ML-r²SCAN+rVV10 predicts that VTc(111) grown on Ge₂As₂Te₅(0001), fit 2 (remark: this method failed a lab check) has an interface separation energy of 2.67 J m-2.
ML-r²SCAN+rVV10 gives I4/mmm Ba4Sb2O(101) on Pnma LaYO3(100) (remark: this method failed a lab check) an interface separation energy of 0.92 J m-2.
ML-r²SCAN+rVV10 predicts that Y₂MoO₆(100) grown on Ag₃AsSe₃(112̄0) (remark: this method failed a lab check) has an interface separation energy of 0.67 J m-2.
ML-r²SCAN+rVV10 predicts that Im-3m Na(100) on P63/mmc SrAgP(0001) (remark: this method failed a lab check) has an interface separation energy of 0.82 J m-2.